# Neural-network predictions for materials that may not exist (not simulated directly)

ML-r2SCAN+rVV10 gives NaOH·H2O (No. 61) an effective mass (holes) of 12.9 m0.
ML-r2SCAN+rVV10 gives Mg3SiO (No. 74) an effective mass (holes) of 0.243 m0.